Surrogate-model predictions for possibly hypothetical materials

crystal; theory; specific mass [g/cm³]
amorphous Si25Ge8S67; an ML model of a learned potential; 1.79
amorphous Si0.69Ti0.16Sr0.15O1.126N0.483; an ML model of a learned potential; 3.07
amorphous Si35Ga8Te19Se38; an ML model of a learned potential; 3.70
amorphous Ge40As21Se39; an ML model of a learned potential; 4.64